Learned estimates of DFT results for materials that may not exist (not first-principles results):

We ran ML-r²SCAN+rVV10 with HSE06 band edges on fergusonite GdNbO4 (110) deposited on rhombohedral CdCN2 (01-12), fit 2 (remark: 4f levels left out) and found that its conduction band offset of GdNbO4 with respect to CdCN2 is 0.28 eV.
When hexagonal BaAgSb (10-10) deposited on trigonal BaMg2P2 (0001) is calculated with ML-r²SCAN+rVV10 with HSE06 band edges, the conduction band offset of BaAgSb with respect to BaMg2P2 is -0.05 eV.
We ran ML-r²SCAN+rVV10 with HSE06 band edges on cubic BaS (100) deposited on cubic SrO (100), fit 2 and found that its conduction band offset of BaS with respect to SrO is -1.33 eV.
When C2/m CuNbO3(021) on I41/amd TaBO4(110) is calculated with ML-r²SCAN+rVV10 with HSE06 band edges, the conduction band offset of CuNbO3 with respect to TaBO4 is -0.88 eV.